# ML estimates for materials that may not exist

When Au2Ag10CuZn24 [#12] is calculated with ML-r2SCAN, from the Fermi surface, the ⟨ω_p⟩ is 6.3 eV.

We ran ML-r2SCAN on PuAsMn4 [#216] and found that its Drude plasma energy ħΩ_p is 1.6 eV.

When Ga2TaGe2 [#62] is calculated with ML-r2SCAN, the plasma energy ħω_p (r2SCAN) is 3.6 eV.

When Al5Ni2VTi2 [#127] is calculated with ML-r2SCAN, the Drude plasma energy ħΩ_p is 2.0 eV.

When Sn2AuMg [#123] is calculated with ML-r2SCAN, the Drude plasma energy ħΩ_p is 8.4 eV.

When La8F4PSe3 [#166] is calculated with ML-r2SCAN+rVV10, the Drude plasma energy ħΩ_p is 2.6 eV.

When Ni4CdBa2Ge3 [#14] is calculated with ML-r2SCAN, the Drude plasma energy ħΩ_p is 2.8 eV.

When Cu2In3Na2 [#12] is calculated with ML-r2SCAN, the Drude plasma energy ħΩ_p is 5.3 eV.

When Ti3ZrC2S2 [#156] is calculated with ML-r2SCAN, the Drude plasma energy ħΩ_p is 2.7 eV.

We ran ML-r2SCAN on Y5Ge2In [#85] and found that its Drude plasma energy ħΩ_p is 1.6 eV.

We ran ML-r2SCAN on Fe4YP2 [#136] and found that its Drude plasma energy ħΩ_p is 2.8 eV.

We ran ML-r2SCAN on Sn3Pt15Ti2 [#166] and found that its Drude plasma energy ħΩ_p is 2.2 eV.

We ran ML-r2SCAN on Au3ZnGaAl [P21/m] and found that its Drude plasma energy ħΩ_p is 6.1 eV.

We ran ML-r2SCAN on Cu3Fe4NbSc2 [#51] and found that its Drude plasma energy ħΩ_p is 2.7 eV.

We ran ML-r2SCAN on Zr8Cu3Zn [P4/mmm] and found that its Drude plasma energy ħΩ_p is 3.2 eV.

We ran ML-r2SCAN on LaRh2Pt3 [Cmmm] and found that its Drude plasma energy ħΩ_p is 4.8 eV.